Predictions of a model fitted to DFT for known or invented materials (not calculations):

rhombohedral zinc hexafluorostannate (R3̄, rhombohedral), S at the F position (S_{F}), defect formation energy minimized over growth conditions by ML-r2SCAN with HSE06 band edges (remark: further charges may be stable) → formation energy ΔEf with the Fermi level at the center of the bandgap 2.2 eV
orthorhombic scandium selenide (ScSe₂) (Pnma, orthorhombic), S at the Se position (S_{Se}), defect formation energy minimized over growth conditions by ML-r2SCAN+rVV10 with HSE06 band edges (remark: further charges may be stable) → formation energy ΔEf with the Fermi level at the center of the bandgap 0.1 eV
CaB4S7 (Pmn21), Nd on Ca's site, in the growth that favours it most by ML-r2SCAN with HSE06 band edges (remark: further charges may be stable) → formation energy ΔEf with the Fermi level at the center of the bandgap 0.7 eV
Ag2HgSiTe3S (Cm), interstitial Li by an ML model of the study of a defect (r2SCAN+rVV10, against HSE06's band edges) (remark: further charges may be stable) → defect formation energy E_f (EF at midgap, most favorable chemical potentials) 0.7 eV
orthorhombic germanium monoxide (Pca2₁, orthorhombic), Sb at the Ge position (Sb_{Ge}), defect formation energy minimized over growth conditions by ML-r2SCAN+rVV10 with HSE06 band edges (remark: further charges may be stable) → formation energy ΔEf with the Fermi level at the center of the bandgap 1.4 eV
tetragonal ordered Cd₀.₅Zn₀.₅SiP₂ (I4̄, tetragonal), In at the Cd position (In_{Cd}) by an ML model of the study of a defect (r2SCAN, against HSE06's band edges) (remark: further charges may be stable) → defect formation energy E_f (EF at midgap, most favorable chemical potentials) -0.1 eV
monoclinic ordered ZnSiAs₁.₅P₀.₅ (C2, monoclinic), Mn at the Zn position (Mn_{Zn}) by an ML model of the study of a defect (r2SCAN, against HSE06's band edges) (remark: further charges may be stable) → defect formation energy E_f (EF at midgap, most favorable chemical potentials) 0.2 eV
monoclinic rubidium thallium sulfide (Rb₃TlS₃) (C2/m, monoclinic), Sr at the Rb position (Sr_{Rb}), defect formation energy minimized over growth conditions by ML-r2SCAN with HSE06 band edges (remark: further charges may be stable) → formation energy ΔEf with the Fermi level at the center of the bandgap 0.3 eV
Dy2Ti2O7 (C2/m), interstitial H, in the growth that favours it most by ML-r2SCAN with HSE06 band edges (remark: further charges may be stable) → formation energy ΔEf with the Fermi level at the center of the bandgap 0.5 eV
BaGa2Si2O8 (C2/c), Cs on Ba's site, in the growth that favours it most by ML-r2SCAN with HSE06 band edges (remark: further charges may be stable) → formation energy ΔEf with the Fermi level at the center of the bandgap 0.7 eV
monoclinic calcium magnesium telluride (Ca₃Mg₃Te₈) (Pc, monoclinic), Ca vacancy (V_{Ca}), defect formation energy minimized over growth conditions by ML-r2SCAN+rVV10 with HSE06 band edges (remark: further charges may be stable) → formation energy ΔEf with the Fermi level at the center of the bandgap 0.5 eV
orthorhombic strontium tungsten nitride (Sr₃WN₄) (Pmn2₁, orthorhombic), Sb at the W position (Sb_{W}), defect formation energy minimized over growth conditions by ML-r2SCAN with HSE06 band edges (remark: further charges may be stable) → formation energy ΔEf with the Fermi level at the center of the bandgap 1.6 eV
orthorhombic GeAsS (Pnna, orthorhombic), N at the S position (N_{S}), defect formation energy minimized over growth conditions by ML-r2SCAN+rVV10 with HSE06 band edges (remark: further charges may be stable) → formation energy ΔEf with the Fermi level at the center of the bandgap 2.5 eV
pyrochlore Y₂Pt₂O₇, Hf at the Y position (Hf_{Y}) by an ML model of the study of a defect (r2SCAN, against HSE06's band edges, with one trapped carrier's self-interaction removed) (remark: further charges may be stable) → defect formation energy E_f (EF at midgap, most favorable chemical potentials) 0.7 eV
orthorhombic Sr₂PrMoO₅As (Cmc2₁, orthorhombic), O-on-As antisite (O_{As}) by an ML model of the study of a defect (r2SCAN, against HSE06's band edges) (remark: further charges may be stable) → defect formation energy E_f (EF at midgap, most favorable chemical potentials) 2.5 eV
RuGe (P213), Al on Ge's site, in the growth that favours it most by ML-r2SCAN with HSE06 band edges (remark: further charges may be stable) → formation energy ΔEf with the Fermi level at the center of the bandgap 0.2 eV